Estimated by a model fitted to DFT

ML-r2SCAN run on wurtzite BeO, interstitial Ga atom carrying total charge +3 finished: migration barrier = 1.7 eV